Formula & Functional & Remark & Result \\
\hline
Ba0.5Pb0.5Hf0.25Sn0.75O3/YScO3 on LaAl0.25Sc0.75O3(001) & an ML model of a dielectric-dependent hybrid with spin–orbit coupling & this method failed a lab check & conduction band offset of YScO3 with respect to Ba0.5Pb0.5Hf0.25Sn0.75O3 2.41 eV \\
β-In0.25Ga1.75O3/β-Al0.25In0.25Ga1.5O3 on β-Al1.5Ga0.5O3(−201) & an ML model of a dielectric-dependent hybrid with spin–orbit coupling & this method failed a lab check & conduction band offset of β-Al0.25In0.25Ga1.5O3 with respect to β-In0.25Ga1.75O3 0.17 eV \\
β-Al1.5In0.5O3/β-Al1.25Ga0.75O3 on β-Ga2O3(001) & an ML model of a dielectric-dependent hybrid with spin–orbit coupling & this method failed a lab check & conduction band offset of β-Al1.25Ga0.75O3 with respect to β-Al1.5In0.5O3 0.27 eV \\
junction between β-(InxGa1−x)2O3 (x = 0.25) and β-AlxIn1−xGaO3 (x = 0.75) on β-Al0.25In0.25Ga1.5O3(010) & an ML model of a dielectric-dependent hybrid with spin–orbit coupling & this method failed a lab check & conduction band offset of β-Al0.75In0.25GaO3 with respect to β-In0.5Ga1.5O3 0.97 eV \\
junction between barium stannate and lanthanum lutetium oxide on K0.5Ag0.5NbO3(001) & an ML model of a dielectric-dependent hybrid with spin–orbit coupling & this method failed a lab check & conduction band offset of LaLuO3 with respect to BaSnO3 3.95 eV \\
junction between Ba0.5Ca0.5Zr0.75Ge0.25O3 and bismuth scandate on NaNbO3(001) & an ML model of a dielectric-dependent hybrid with spin–orbit coupling & this method failed a lab check & conduction band offset of BiScO3 with respect to Ba0.5Ca0.5Zr0.75Ge0.25O3 -0.84 eV \\
SrZr0.25Hf0.75O3/KNbO3 on SrTiO3(001) & an ML model of a dielectric-dependent hybrid with spin–orbit coupling & this method failed a lab check & conduction band offset of KNbO3 with respect to SrZr0.25Hf0.75O3 -2.97 eV \\
BaTiO3/PbZr0.25Ti0.75O3 on NdGaO3(001) & an ML model of a dielectric-dependent hybrid with spin–orbit coupling & this method failed a lab check & conduction band offset of PbZr0.25Ti0.75O3 with respect to BaTiO3 0.01 eV \\